Compound  Symmetry  Method  Result
monoclinic La4Ge2Bi5  P2/m  ML-r2SCAN+rVV10  states at Fermi level 0.428 per eV per atom
orthorhombic Zn3Te2Se  Imm2  ML-r2SCAN+rVV10  density 5.57 g/cm³
Y2Ag3Sb3  Amm2  ML-r2SCAN+rVV10  daylight through a 10 nm film 21.8 %
orthorhombic La2Li  Pnma  ML-r²SCAN  highest plasma frequency 2.68 eV